Surrogate-model predictions

crystal, theory, remark, work of separation [J/m²]
MoP₂(010) [Cmc2₁] on top of NbRu(101) [P4/mmm], estimated r2SCAN+rVV10, -, 3.37
SrH₂(001) [Pnma] on top of BaTiO₃(100) [P4mm], estimated r2SCAN+rVV10, -, 1.49
Tm(0001) [P6₃/mmc] on top of GeS(100) [Pnma], estimated r2SCAN+rVV10, this method failed a lab check: work of separation, 2.46
BaAg₂(011) [Imma] on top of SrIn₂O₄(100) [Pnma], estimated r2SCAN+rVV10, this method failed a lab check: work of separation, 2.12
I4/mcm Ta2Ni(110) on C2/m SrBi2O4(100), estimated r2SCAN+rVV10, this method failed a lab check: work of separation, 2.48
HfW₂(100) [Fd3̄m] on top of RhSi(100) [P2₁3], estimated r2SCAN+rVV10, -, 4.28
Na(110)/WSi₂(101), estimated r2SCAN+rVV10, "this method has passed no lab check, and failed one on pairs that react", 1.57
SrZn₂P₂(101̄1) [P3̄m1] on top of Sr₂Ge(001) [Pnma], estimated r2SCAN+rVV10, -, 0.78
Ta(110) [Im3̄m] on top of MoO₂(101) [P4₂/mnm], estimated r2SCAN+rVV10, -, 4.06
Mo₂C(101) [Pbcn] on top of W(111) [Pm3̄n], estimated r2SCAN+rVV10, -, 6.05
Zr₂Se(100) [Pnnm] on top of BeSe(110) [F4̄3m], estimated r2SCAN+rVV10, this method failed a lab check: work of separation, 1.1
Tb(101̄1) [P6₃/mmc] on top of Al(100) [Fm3̄m], estimated r2SCAN+rVV10, -, 2.51